# Values estimated by a neural network

ML-r²SCAN+rVV10 predicts that AgZnGaSe<sub>3</sub> (space group Cc) has a net magnetization of 0.00 μB per atom.
ML-r²SCAN+U predicts that ZnNi<sub>3</sub>Ge<sub>2</sub>O<sub>8</sub> (space group P-1) has a phonon free energy at 298 K of 46 meV per atom.
ML-r2SCAN gives SrMg2Pd3 (space group P6/mmm) a lowest principal unscreened plasma frequency of 4.2 eV.
ML-r2SCAN gives Mg<sub>2</sub>Al(PO<sub>4</sub>)(OH)<sub>4</sub> (space group I-4) a net magnetization of 0.00 μB per atom.
ML-r2SCAN gives SrCoIr<sub>6</sub> (space group P4/mmm) an interband contribution to ε<sub>2</sub> at 5 eV of 6.5.
ML-r2SCAN gives Mn2Ge3 (space group C2/m) an elastic tensor component C<sub>66</sub> of 55 GPa.
ML-r2SCAN gives MnFe<sub>2</sub>Ni (space group I4/mmm) a real part of the dielectric function at 633 nm of 2.
ML-HSE06 predicts that AgCoZrSe<sub>3</sub> (space group Cmcm) has a predicted energy gap including spin-orbit interaction of 0.6 eV.